Rough figures, taken from calculations and perturbed at random

monoclinic HfO2 (space group P21/c), C on O's site next to Zr on Hf's site by approximate HSE06 → binding energy of the complex for C_{O}• + Zr_{Hf}× ⇌ (C_{O}-Zr_{Hf})• (positive means attraction) 0.03 eV
diamond cubic Si, Na-Au pair (Naᵢ–Au_{Si}) by approximate HSE06 → (1-/2-) double acceptor level above the valence band 0.9 eV
4H-SiC, Cl-B pair (ClC–BC) by approximate HSE06 → binding energy of the complex for B_{C}′ + Cl_{C}′ ⇌ (B_{C}-Cl_{C})′′ (positive means attraction) -0.06 eV